Machine-learning estimates, not calculations

[surrogate r2SCAN+rVV10] film of cubic Si (100) on trigonal ZrS2 (0001): work of separation W_sep = 0.61 J/m^2
[surrogate r2SCAN+rVV10] film of orthorhombic YBO3 (100) on cubic CdTe (110): work of separation W_sep = 0.8 J/m^2
[surrogate r2SCAN+rVV10] film of cubic NiMnSb (110) on cubic Rb2TeCl6 (110) (remark: this method failed a lab check: work of separation): work of separation W_sep = 1.04 J/m^2
[surrogate r2SCAN+rVV10] film of hexagonal Ni3N (0001) on hexagonal Sc2O2S (0001) (remark: this method failed a lab check: work of separation): work of separation W_sep = 1.43 J/m^2
[surrogate r2SCAN+rVV10] film of monoclinic InTaO4 (010) on tetragonal TaBO4 (110): work of separation W_sep = 0.7 J/m^2
[surrogate r2SCAN+rVV10] film of cubic Co2MnSi (111) on cubic Al (111): work of separation W_sep = 3.98 J/m^2
[surrogate r2SCAN+rVV10] film of orthorhombic BaSiO3 (001) on orthorhombic Ag2O3 (010): work of separation W_sep = 1.26 J/m^2
[surrogate r2SCAN+rVV10] film of hexagonal La (0001) on cubic LaH2 (110): work of separation W_sep = 1.52 J/m^2